formula; space group; system; functional; remark; result
AgHfF6; P-1, No. 2; -; ML-r2SCAN shifted to the HSE06 gap; -; Abbe number 15.3
Al3VSiIr3; Pmmn, No. 59; -; ML-r²SCAN; -; negative ratio of transverse to axial strain 0.284
Pb2ThTiO6; F-43m, No. 216; -; ML-r2SCAN + spin-orbit coupling; -; conduction-band spin splitting 1.6 meV
Fm-3m CaO(100) on R-3m NaLuS2(0001), fit 2; -; -; ML-r2SCAN+rVV10 with HSE06 band edges; -; barrier height for electrons going from NaLuS2 to CaO 1.23 eV
Mn3CrPt2S8; P4/mmm; -; ML-r²SCAN; -; cv at 298 K 0.359 kJ/(kg K)
BaW2TeO9; P21; Cl on O's site, in the growth that favours it most; ML-r2SCAN with HSE06 band edges; further charges may be stable; ΔEf(q = -1) with the Fermi energy at the VBM 6.28 eV
Sn3O3N2; Cmcm; -; ML-r²SCAN; -; stabilisation energy of the electron polaron 49 meV
SrNi2O3; Cmc2_1, No. 36; -; ML-r²SCAN; -; density 5.38 g/cm³
LiSnF5; C2/c; -; ML-r2SCAN shifted to the HSE06 gap; -; optical anisotropy Δn in the long-wavelength limit 0.0174
Y2ZnAl; Fm-3m, No. 225; -; ML-r²SCAN; -; longitudinal wave velocity 5.07 km s⁻¹
VPt2ZnSi; P4/nmm, No. 129; -; ML-r²SCAN; -; reflectance at 450 nm 51.6 %
Mg3Bi2Se6; C2/m, No. 12; T/K = 300; ML-r2SCAN+rVV10; -; median phonon lifetime (heat-carrying modes) 6.8 ps